Estimates for ideal, clean interfaces

surrogate r2SCAN+rVV10 predicts that ilmenite-type CaSnO₃(101̄4) covered by perovskite LaRhO₃(100) has a work of separation W_sep of 2.23 J m⁻².
surrogate r2SCAN+rVV10 predicts that Im-3m Na(100) on P63/mmc BN(0001) (remark: this method failed a lab check: work of separation) has a work of separation W_sep of 0.21 J m⁻².
surrogate r2SCAN+rVV10 predicts that Fm-3m TiN(100) on Cmcm NbB(111) has a work of separation W_sep of 2.33 J m⁻².
surrogate r2SCAN+rVV10 predicts that tetragonal Ta₂Ni(211) covered by tetragonal MnGa(001) has a work of separation W_sep of 4.58 J m⁻².
surrogate r2SCAN+rVV10 gives RuAl(110) in contact with Ga-terminated Ti₂GaC(0001) (remark: this method has passed no lab check, and failed one on pairs that react) a work of separation W_sep of 3.81 J m⁻².
surrogate r2SCAN+rVV10 predicts that monoclinic Lu₂WO₆(101) covered by ferroelectric orthorhombic ZrO₂(100) has a work of separation W_sep of 2.1 J m⁻².
surrogate r2SCAN+rVV10 gives P63/mmc Hf(0001) on Pm-3m Rb3AuO(110) (remark: this method failed a lab check: work of separation) a work of separation W_sep of 1.31 J m⁻².
surrogate r2SCAN+rVV10 gives orthorhombic SrHfO₃(010) covered by tetragonal AgGaS₂(101) a work of separation W_sep of 0.99 J m⁻².